Estimated by a model fitted to DFT

| Compound | Method | Work of separation [J/m²] |
|---|---|---|
| Fm-3m NiO (100) on F-43m SiC (100) | ML-predicted r2SCAN+rVV10 | 2.23 |
| Fm-3m Ag (110) on P2₁/m Nb₂Se₃ (10-1) | ML-predicted r2SCAN+rVV10 | 0.97 |
| P-42₁c Pd₄S (001) on P-62m TaN (10-11) | ML-predicted r2SCAN+rVV10 | 3.5 |
| Pm-3m Sc₃InN (110) on Im-3m Nb (100) | ML-predicted r2SCAN+rVV10 | 2.39 |
| F-43m CdS (100) on Fd-3m Ge (100) | ML-predicted r2SCAN+rVV10 | 1.44 |
| Im-3m Mo(110) on I41md TaAs(001) | ML-predicted r2SCAN+rVV10 | 5.05 |
| P6₃/mcm Ti₅Si₃ (10-10) on Pm-3m Ti₃AlC (110) | ML-predicted r2SCAN+rVV10 | 5.05 |
| Fm-3m LaH2(111) on Pm-3m NiAl(110) | ML-predicted r2SCAN+rVV10 | 1.8 |